Machine-learning estimates, not calculations

R-3m LiRhO2(10-14) on R-3 Y6WO12(11-20); estimated r2SCAN+rVV10; interface separation energy: 1.4 J/m2
I4/mcm Mo5Ge3(101) on P4/mbm YB4(110); estimated r2SCAN+rVV10; interface separation energy: 3.3 J/m2
film of copper disulfide (110) (Pa-3) on tungsten (110) (Pm-3n); estimated r2SCAN+rVV10; interface separation energy: 4.4 J/m2
film of niobium diselenide (0001) (P63/mmc) on iron diselenide (001) (Pnnm); estimated r2SCAN+rVV10 (remark: this method failed a lab check: work of separation); interface separation energy: 0.6 J/m2
film of Ag3Sn (100) (Pmmn) on CoGa (110) (Pm-3m); estimated r2SCAN+rVV10; interface separation energy: 2.1 J/m2
film of SiC2N4 (100) (Pn-3m) on CuNbO3 (110) (C2/m); estimated r2SCAN+rVV10; interface separation energy: 2.1 J/m2
film of nickel (100) (Fm-3m) on HoRh (110) (Pm-3m); estimated r2SCAN+rVV10; interface separation energy: 3.6 J/m2
P-6m2 LiPd(0001) on R-3 MgTiO3(0001); estimated r2SCAN+rVV10 (remark: this method failed a lab check: work of separation); interface separation energy: 2.2 J/m2